Estimated by a model fitted to DFT

P-3m1 Sb2Te(0001) on Fd-3m Si(111) by ML-predicted r2SCAN+rVV10 (remark: this method failed a lab check: work of separation) → work of interfacial separation 1.2 J/m²
ζ-Fe2N-type W2C(010) on tetragonal NbPd3(001) by ML-predicted r2SCAN+rVV10 → work of interfacial separation 4.9 J/m²
cubic KCl(100) on orthorhombic Ba2ZnSb2(010) by ML-predicted r2SCAN+rVV10 → work of interfacial separation 0.3 J/m²
cubic FeCo(110) on hexagonal WS2(0001) by ML-predicted r2SCAN+rVV10 (remark: this method failed a lab check: work of separation) → work of interfacial separation 1.1 J/m²
quartz-structured GeO2(0001) covered by Y(0001) by ML-predicted r2SCAN+rVV10 (remark: this method failed a lab check: a work of adhesion's change between two substrates) → work of separation (WoS) 3.2 J/m²
Co2Si-type Ni2Ge(101) on tetragonal Ti2N(111) by ML-predicted r2SCAN+rVV10 → work of interfacial separation 3.7 J/m²
trigonal Sb2Te(0001) on body-centered cubic K(100) by ML-predicted r2SCAN+rVV10 → work of interfacial separation 0.9 J/m²
P63/mmc PtSn(10-11) on P6/mmm NdGa2(10-12) by ML-predicted r2SCAN+rVV10 → work of interfacial separation 2.8 J/m²
hexagonal Ru(0001) on rhombohedral MgCN2(01-12) by ML-predicted r2SCAN+rVV10 (remark: this method failed a lab check: work of separation) → work of interfacial separation 0.9 J/m²
Sb2O3(100) covered by Mg(0001) by ML-predicted r2SCAN+rVV10 (remark: this method failed a lab check: a work of adhesion's change between two substrates) → work of separation (WoS) 0.3 J/m²
tetragonal PbClF(001) on tetragonal SnF4(001) by ML-predicted r2SCAN+rVV10 → work of interfacial separation 0.3 J/m²
Pm-3m VTc(111) on Fm-3m NbN(100) by ML-predicted r2SCAN+rVV10 → work of interfacial separation 3.2 J/m²
cubic RbH(110) on post-perovskite CaPtO3(110) by ML-predicted r2SCAN+rVV10 → work of interfacial separation 1.4 J/m²
Fm-3m LiBr(110) on P213 RuSi(110) by ML-predicted r2SCAN+rVV10 → work of interfacial separation 0.5 J/m²
tetragonal Nb5Ge3(110) on tetragonal CdZnTe2(100) [zincblende (110)] by ML-predicted r2SCAN+rVV10 (remark: this method failed a lab check: work of separation) → work of interfacial separation 1.9 J/m²
Fm-3m Rb2Se(111) on Pmc21 ScAlN2(100) [wurtzite (11-20)] by ML-predicted r2SCAN+rVV10 → work of interfacial separation 0.5 J/m²
P3221 SiO2(01-11) on Pm-3m RbCaF3(100) by ML-predicted r2SCAN+rVV10 → work of interfacial separation 1.7 J/m²
trigonal MgBr2(0001) on C54 RuAl2(111) by ML-predicted r2SCAN+rVV10 → work of interfacial separation 0.2 J/m²
rhombohedral CuRhO2(01-12) on β-ThCl4(001) by ML-predicted r2SCAN+rVV10 → work of interfacial separation 1 J/m²
Fm-3m Co2MnSi(111) on Pm-3m Ni3Si(110) by ML-predicted r2SCAN+rVV10 → work of interfacial separation 5 J/m²
Fm-3m Yb(100) on P63mc GaN(10-10) by ML-predicted r2SCAN+rVV10 (remark: this method failed a lab check: work of separation) → work of interfacial separation 1.9 J/m²
Pbam Y4C5(100) on Im-3m Ta(110) by ML-predicted r2SCAN+rVV10 → work of interfacial separation 2.4 J/m²
I4/mmm Ca4Sb2O(001) on Fm-3m SrO(100) by ML-predicted r2SCAN+rVV10 → work of interfacial separation 0.6 J/m²
Pm-3m LaPd3(110) on P63/mmc Ru2B3(10-10) by ML-predicted r2SCAN+rVV10 → work of interfacial separation 3.6 J/m²
tetragonal ZrSiS(001) on tetragonal Nb5Si3(100) by ML-predicted r2SCAN+rVV10 → work of interfacial separation 2.2 J/m²
orthorhombic Cu2SnTe3(010) on tetragonal CuAlS2(110) by ML-predicted r2SCAN+rVV10 (remark: this method failed a lab check: work of separation) → work of interfacial separation 0.4 J/m²
cubic Nb3Ge(110) on cubic Bi4Si3O12(110) by ML-predicted r2SCAN+rVV10 (remark: this method failed a lab check: work of separation) → work of interfacial separation 2.9 J/m²
Cmcm TaB(001) on P6/mmm TiB2(0001) by ML-predicted r2SCAN+rVV10 → work of interfacial separation 5.1 J/m²
hexagonal NbN(10-12) on cubic YZn(110) by ML-predicted r2SCAN+rVV10 → work of interfacial separation 3.7 J/m²
orthorhombic BaPd(010) on tetragonal Zr2Ni(110) by ML-predicted r2SCAN+rVV10 → work of interfacial separation 1.7 J/m²
α-Ti2Se(100) on 1T-PtTe2(0001) by ML-predicted r2SCAN+rVV10 → work of interfacial separation 1.7 J/m²
Ag(111) on ZrO2(110) (polar orthorhombic hafnia structure) by ML-predicted r2SCAN+rVV10 (remark: this method failed a lab check: a work of adhesion's change between two substrates) → work of separation (WoS) 0.9 J/m²